Surrogate-model predictions

1. TiO2 (space group I41/amd), gold migration by the interstitial mechanism, anatase, charge -1: ML-predicted r2SCAN migration barrier 1.01 eV
2. ZrO2, -5 state of vacancy-assisted Al on Zr sites (with V_Zr), tetragonal: ML-estimated r2SCAN migration enthalpy 2.67 eV
3. SiC (space group P63mc), Na hopping via vacancies, 4H, on Si's site, paired with a vacancy of Si, charge +1: estimated r2SCAN energy barrier for diffusion (excluding formation) 4.44 eV
4. SnO2 (space group P42/mnm), Mo_i carrying total charge +6, rutile: ML-estimated r2SCAN migration barrier 1.22 eV